| Crystal | Symmetry | System | Functional | Result |
|---|---|---|---|---|
| CaBi2Se2S2 | Pnma, #62 | temperature: 300 | ML-r2SCAN+rVV10 | mean lattice thermal conductivity with one isotope of each element at 300 K by the Boltzmann equation in r2SCAN 1.25 W/(m K) |
| MgAlPO | I-4m2, #119 | at a temperature of 300 K | ML-DFT (r2SCAN) | isotopically pure lattice thermal conductivity 25.2 W/(m K) |
| TcB3O8 | P212121 | temperature: 300 | ML-DFT (r2SCAN) | mean lattice thermal conductivity with one isotope of each element at 300 K by the Boltzmann equation in r2SCAN 1.60 W/(m K) |
| Ba5In4As2P4 | P1, #1 | - | ML-r2SCAN+rVV10 | mean lattice thermal conductivity with one isotope of each element at 300 K by the Boltzmann equation in r2SCAN 1.52 W/(m K) |
| MgAl2SiP4 | C2/c, #15 | at a temperature of 300 K | ML-r2SCAN+rVV10 | isotopically pure lattice thermal conductivity 24.6 W/(m K) |
| Fe2(SeO4)3 | R-3 | at 300 K | ML-r2SCAN+U | isotopically pure lattice thermal conductivity 1.32 W/(m K) |
| TeVO4 | Pmn21 | at 300 K | ML-r2SCAN+U | isotopically pure lattice thermal conductivity 5.5 W/(m K) |
| Lu2CuNiO5 | Pmc21, #26 | at a temperature of 300 K | ML-r2SCAN+U | isotopically pure lattice thermal conductivity 5.5 W/(m K) |
| Mg2ZnCdCu4Te6 | I-42d | - | ML-r2SCAN+rVV10 | mean lattice thermal conductivity with one isotope of each element at 300 K by the Boltzmann equation in r2SCAN 5.0 W/(m K) |
| NaSiS2 | P2/m, #10 | - | ML-DFT (r2SCAN) | mean lattice thermal conductivity with one isotope of each element at 300 K by the Boltzmann equation in r2SCAN 2.06 W/(m K) |
| InGeTe | I-42d, #122 | at a temperature of 300 K | ML-r2SCAN+rVV10 | isotopically pure lattice thermal conductivity 6.2 W/(m K) |
| Cs2CuAgTe2Se2 | C2/m, #12 | at a temperature of 300 K | ML-DFT (r2SCAN) | isotopically pure lattice thermal conductivity 0.40 W/(m K) |
| Mg16TaNb7Bi8O48 | P1, #1 | - | ML-DFT (r2SCAN) | mean lattice thermal conductivity with one isotope of each element at 300 K by the Boltzmann equation in r2SCAN 2.24 W/(m K) |
| La2EuS4 | I-42d, #122 | at a temperature of 300 K | ML-r2SCAN+rVV10 | isotopically pure lattice thermal conductivity 2.18 W/(m K) |
| Al2TeS2 | R3m, #160 | - | ML-r2SCAN+rVV10 | mean lattice thermal conductivity with one isotope of each element at 300 K by the Boltzmann equation in r2SCAN 7.3 W/(m K) |
| BaCeP2 | R-3m, #166 | at a temperature of 300 K | ML-DFT (r2SCAN) | isotopically pure lattice thermal conductivity 7.6 W/(m K) |
| K6Rb5Na4Ga5As10 | Ibam, #72 | - | ML-r2SCAN+rVV10 | mean lattice thermal conductivity with one isotope of each element at 300 K by the Boltzmann equation in r2SCAN 0.62 W/(m K) |
| Rb2PtO3 | P23, #195 | - | ML-DFT (r2SCAN) | mean lattice thermal conductivity with one isotope of each element at 300 K by the Boltzmann equation in r2SCAN 0.91 W/(m K) |
| Cs6Nb2GeSe3S9 | P212121 | at 300 K | ML-r2SCAN+rVV10 | isotopically pure lattice thermal conductivity 0.314 W/(m K) |
| SnB2O3F2 | P31m | at 300 K | ML-DFT (r2SCAN) | isotopically pure lattice thermal conductivity 11.1 W/(m K) |
| Ti3Ni4As4 | I-42m | at 300 K | ML-DFT (r2SCAN) | isotopically pure lattice thermal conductivity 14.2 W/(m K) |
| Fr2BaY4Hf4S20 | P21, #4 | at a temperature of 300 K | ML-r2SCAN+rVV10 | isotopically pure lattice thermal conductivity 1.32 W/(m K) |
| Zn2Tl3LaO8 | R-3m, #166 | at a temperature of 300 K | ML-r2SCAN+U | isotopically pure lattice thermal conductivity 4.0 W/(m K) |
| RbCoF3 | C2/c, #15 | at a temperature of 300 K | ML-r2SCAN+U | isotopically pure lattice thermal conductivity 1.97 W/(m K) |
| Ba2ZnMoN4 | Pmmn, #59 | temperature: 300 | ML-DFT (r2SCAN) | mean lattice thermal conductivity with one isotope of each element at 300 K by the Boltzmann equation in r2SCAN 2.96 W/(m K) |
| Cr7TiO12 | P1 | at 300 K | ML-r2SCAN+U | isotopically pure lattice thermal conductivity 21.8 W/(m K) |
| Mg2Be9BN8Cl | P-1, #2 | at a temperature of 300 K | ML-DFT (r2SCAN) | isotopically pure lattice thermal conductivity 13.4 W/(m K) |
| GaH3 | Cmcm | at 300 K | ML-DFT (r2SCAN) | isotopically pure lattice thermal conductivity 9.5 W/(m K) |
| Ti17Mn3CrSi4O48 | P1 | at 300 K | ML-r2SCAN+U | isotopically pure lattice thermal conductivity 4.5 W/(m K) |
| SbAsP | P21, #4 | at a temperature of 300 K | ML-r2SCAN+rVV10 | isotopically pure lattice thermal conductivity 6.3 W/(m K) |
| Mg14MnFeO16 | Pmmm | at 300 K | ML-r2SCAN+U | isotopically pure lattice thermal conductivity 26.2 W/(m K) |
| BeGaSiP3 | Cmm2, #35 | at a temperature of 300 K | ML-DFT (r2SCAN) | isotopically pure lattice thermal conductivity 57 W/(m K) |